Machine-learning estimates, not calculations

## hexagonal lanthanum(III) oxide (P-3m1), complex of an As-for-O substitution and a Si-for-La substitution
estimated hybrid DFT (HSE06) results
pair binding energy for As_O^-1 + Si_La^+1 → (As_O–Si_La)^0 (positive means attraction): 1.47 eV

## α-aluminium oxide, complex of a C-for-Al substitution and a S-for-O substitution
ML-predicted hybrid DFT (HSE06) results
pair binding energy for C_Al^+2 + S_O^+3 → (C_Al–S_O)^+5 (positive means attraction): 1.75 eV

## molybdenite (molybdenum(IV) sulfide) (P6_3/mmc), complex of a Ta-for-Mo substitution and a Zn-for-Mo substitution
ML-predicted hybrid DFT (HSE06) results
pair binding energy for Ta_Mo^-1 + Zn_Mo^0 + h⁺ → (Ta_Mo–Zn_Mo)^0 (positive means attraction): 0.33 eV

## wurtzite GaN (P63mc), Ga on N's site next to interstitial Li
ML-predicted hybrid DFT (HSE06) results
pair binding energy for EF at midgap (positive means attraction): 0.24 eV